ML estimates for materials that may not exist (not simulated directly)

When the (102) surface plane of orthorhombic Al2O10Si3Sr in Pbca (from the bulk band edges) is calculated with ML-HSE, the ionisation energy is 8.59 eV. We ran ML-r²SCAN+rVV10 on the (01-18) surface plane of rhombohedral As2SeTe2 in R-3m (from the bulk band edges) and found that its ionisation energy is 4.99 eV. When the (010) surface of ZrTi2O6 in Cm (from the bulk band edges) is calculated with ML-r²SCAN+U, the ionisation energy is 7.17 eV. When the (011) surface of Ca2SnS5 in P21212 (from the bulk band edges) is calculated with ML-r²SCAN, the ionisation energy is 5.36 eV. We ran ML-r²SCAN on the (100) surface plane of orthorhombic Al4As2O9 in Pbam (from the bulk band edges) and found that its ionisation energy is 6.28 eV. When the (001) surface plane of tetragonal Hf7O16Si in P-4m2 (from the bulk band edges) is calculated with ML-r²SCAN, the ionisation energy is 8.15 eV. When the (210) surface plane of cubic In3Sb4Sc in P-43m (from the bulk band edges) is calculated with ML-HSE, the ionisation energy is 4.87 eV. We ran ML-HSE on the (311) surface plane of cubic nickel orthotitanate in Fd-3m (from the bulk band edges) and found that its ionisation energy is 7.16 eV. We ran ML-HSE on the (10-10) surface plane of hexagonal cesium nickel fluoride in P63/mmc (from the bulk band edges) and found that its ionisation energy is 6.75 eV. We ran ML-r²SCAN on the (010) surface plane of orthorhombic BaCa2N4W in Pmn21 (from the bulk band edges) and found that its ionisation energy is 3.11 eV. When the (110) surface plane of orthorhombic Ba4Ca2O14V3 in Cmcm (from the bulk band edges) is calculated with ML-r²SCAN, the ionisation energy is 5.30 eV. We ran ML-r²SCAN on the (11-20) surface plane of hexagonal indium phosphide in P63mc (from the bulk band edges) and found that its ionisation energy is 5.34 eV. We ran ML-r²SCAN+rVV10 on the (111) surface of Tl2PtI6 in Fm-3m (from the bulk band edges) and found that its ionisation energy is 5.96 eV. We ran ML-HSE on the (110) surface plane of orthorhombic BaLiLuO3 in Cmcm (from the bulk band edges) and found that its ionisation energy is 4.54 eV. We ran ML-r²SCAN on the (001) surface plane of tetragonal AsFSrZn in P4/nmm (from the bulk band edges) and found that its ionisation energy is 3.81 eV. When the (110) surface plane of tetragonal Bi2PtSr4 in I-42d (from the bulk band edges) is calculated with ML-HSE, the ionisation energy is 3.28 eV. When the (110) surface plane of monoclinic B15GaSe16 in Cm (from the bulk band edges) is calculated with ML-r²SCAN+rVV10, the ionisation energy is 5.32 eV. When the (010) surface plane of monoclinic gallium(III) selenide in Cc (from the bulk band edges) is calculated with ML-r²SCAN+rVV10, the ionisation energy is 5.67 eV. When the (011) surface of V2SnO5 in Fddd (from the bulk band edges) is calculated with ML-HSE, the ionisation energy is 5.91 eV. When the (20-1) surface plane of monoclinic Ce2EuS8Si2 in Cc (from the bulk band edges) is calculated with ML-HSE, the ionisation energy is 5.45 eV. When the (11-23) surface plane of rhombohedral As4Ge4O24P2Sr in R-3 (from the bulk band edges) is calculated with ML-HSE, the ionisation energy is 9.27 eV. When the (01-15) surface plane of delafossite cuprous chromite (from the bulk band edges) is calculated with ML-HSE, the ionisation energy is 5.36 eV. We ran ML-r²SCAN on the (11-20) surface of Sr4PdO6 in R-3c (from the bulk band edges) and found that its ionisation energy is 3.71 eV. We ran ML-r²SCAN on the (001) surface plane of monoclinic Al2CaF8 in C2/c (from the bulk band edges) and found that its ionisation energy is 10.25 eV.